Calculated results with some random noise added

* beta-Ga₂O₃ (C2/m), Li-Si pair (Li(Ga)–Si(Ga)): approximate HSE06 pair binding energy (energy cost of separating the pair) for (Li(Ga)–Si(Ga))⁰ from Li(Ga)⁻¹ + Si(Ga)⁺¹ 0.94 eV
* 3C-SiC, C-O pair (C(Si)–O(C)): approximate HSE06 pair binding energy (energy cost of separating the pair) for (C(Si)–O(C))⁺² from C(Si)⁰ + O(C)⁺² 1.42 eV